Estimates, from a fitted model

For each compound: ML-estimated band gap [electron-volts]; ML-estimated static dielectric constant; ML-estimated melting temperature [K]
Lu(GaO2)3 is 4.7 11.3 2100
K0.97Cs0.03Br is 7.2 4.79 980
NaCo0.9Fe0.1O2 is 1.6 10.8 1600
Li2PdS2 is 1.5 13.1 1100
Ca2MgAs2 is 1.7 14.1 1600
rhombohedral CoBrO (R-3m, no. 166) is 2.5 6.7 1000
Na3PrSb2 is 0.72 19.3 1200
Cd0.7Zn0.3O is 2.6 13.9 1600
Sr2Cr2(SiO5)3 is 2.3 8.1 1300
Ga2SiPtS6 is 2.3 9.9 1200
InSb2S1.6Se2.4Cl is 1.6 48.8 850
Ni0.6Zn0.4O is 3.6 13.8 1900
HfTlS2 is 1.4 31.2 1500
Ca0.1Ne0.9 is 14.2 3.09 63
Ho2(CN2)3 is 4.0 9.3 1500
K0.531Sr0.998Ce0.001P1.47O4 is 6.7 7.4 1400
Fe2O2.95S0.05 is 2.2 22.1 1700
Ca3Zn0.97Ni0.03N2O is 2.0 15.6 1700
Cs2Y2Sb2Se9 is 1.5 16.7 1100
Bi2ClO2F is 3.4 46.0 1000
Rb3AgS2 is 2.6 7.0 950
In0.6Ga0.4AlS3 is 3.2 9.4 1300
Ga0.6In1.4SiPbSe6 is 1.9 19.4 1100
K2Bi2Sb2Se9 is 1.0 37.0 830
Sr3Si(BiS4)2 is 1.8 26.8 1300
AgS6Sc3Sr is 2.0 15.5 1700
Li2CuTe2 is 0.9 13.9 950
KBi(SeO3)2 is 3.7 16.1 930
Ba0.08Sr1.92ZnWO6 is 3.7 24.2 1900
Pr0.08Gd0.92In3S6 is 1.1 21.6 1300
GaP0.9Ta0.1O4 is 6.2 6.4 1300
SrLaCuAs3 is 0.45 19.5 1500